Surrogate-model predictions

crystal & theory & remark & work of separation [J/m²] \\
\hline
rutile-structured SnO2(100) with a CuAu(101) overlayer & ML-r2SCAN+rVV10 & this method failed a lab check: a work of adhesion's change between two substrates & 0.9 \\
Fd-3m Fe3O4(100) on Pm-3m YPd3(100) & ML-r2SCAN+rVV10 & - & 2.3 \\
Cmcm NiB(111) on P6/mmm YCu5(10-10) & ML-r2SCAN+rVV10 & - & 3.1 \\
PdTe2(0001) grown on Th(110) & ML-r2SCAN+rVV10 & - & 2.5 \\